Estimated by a model fitted to DFT

We ran ML-r2SCAN+rVV10 on a film of NiS(112̄0) on YB₁₂(100) and found that its work of separation is 2.16 J/m².
We ran ML-r2SCAN+rVV10 on Li(110)/V-terminated V₃Si(111) (A15 structure) (remark: this method has passed no lab check, and failed one on pairs that react) and found that its work of separation is 2.14 J/m².
We ran ML-r2SCAN+rVV10 on a film of Ti₃B₄(001) on ε-GaSe(0001) (remark: this method failed a lab check: work of separation) and found that its work of separation is 1.28 J/m².
When Bi(0001)/RuO₂(100) (rutile structure) is calculated with ML-r2SCAN+rVV10 (remark: this method has passed no lab check, and failed one on pairs that react), the work of separation is 0.76 J/m².
We ran ML-r2SCAN+rVV10 on Fm-3m YSe(100) on Fm-3m TbAs(100) and found that its work of separation is 1.49 J/m².
We ran ML-r2SCAN+rVV10 on a film of TiSe₂(0001) on Ca(100) and found that its work of separation is 1.99 J/m².
We ran ML-r2SCAN+rVV10 on a film of TiAl₃(112) on Lu₂WO₆(100) (remark: this method failed a lab check: work of separation) and found that its work of separation is 1.41 J/m².
When P4/mmm NbRu(110) on P213 CoSi(100) is calculated with ML-r2SCAN+rVV10, the work of separation is 4.52 J/m².
We ran ML-r2SCAN+rVV10 on a film of Ba₃In₂O₆(001) on SrHfO₃(010) and found that its work of separation is 2.72 J/m².
We ran ML-r2SCAN+rVV10 on Ba(110)/Ti-terminated Ti₂GaC(0001) (211 MAX structure) (remark: this method has passed no lab check, and failed one on pairs that react) and found that its work of separation is 1.78 J/m².
When a film of LaRh(111) on WS₂(0001) is calculated with ML-r2SCAN+rVV10 (remark: this method failed a lab check: work of separation), the work of separation is 0.9 J/m².
We ran ML-r2SCAN+rVV10 on a film of ZnSiN₂(010) on AlF₃(011̄2) and found that its work of separation is 1.56 J/m².
We ran ML-r2SCAN+rVV10 on a film of KCuO₂(010) on CdSiAs₂(110) and found that its work of separation is 0.28 J/m².
We ran ML-r2SCAN+rVV10 on a film of YCuS₂(100) on Ge(100) and found that its work of separation is 0.89 J/m².
When a film of IrO₂(110) on Pt(100) is calculated with ML-r2SCAN+rVV10, the work of separation is 2.43 J/m².
We ran ML-r2SCAN+rVV10 on Im-3m Ra(100) on Fd-3m YPt2(100) and found that its work of separation is 2.17 J/m².